Estimates, from a fitted model

For each compound: ML-estimated formation enthalpy per atom [eV per atom]; ML-estimated volume per atom [Å³ per atom]
ThPd5 (P6/mmm), -0.62 17.44
orthorhombic perovskite SrPuO<sub>3</sub>, -3.45 15.41
Am1 Br3, -2.00 29.6
O19 Sr3 U2 V4 (#15), -2.97 14.76
Hg1 Np1 Ti2, -0.17 19.93
TbU3Cr3, 0.03 19.44
O27 Pt6 U2 Yb6, -2.32 12.07
H5 Pa1, -0.27 8.86
O6 U1 V2, -2.99 11.89
Cr2 Th1, 0.04 18.72
Si1 Th3 (#223), -0.48 28.1
BiPaO4, -2.85 13.85